Values estimated by a neural network for possibly hypothetical materials:

[ML-r²SCAN] tetragonal CuSiPdW (space group P-4, no. 81): R(550 nm) = 52.3 %
[ML-r²SCAN] orthorhombic LaPa3O9 (lanthanum protactinium oxide) (space group Pnma, no. 62): minimal lattice thermal conductivity (k_min) = 1.03 W/mK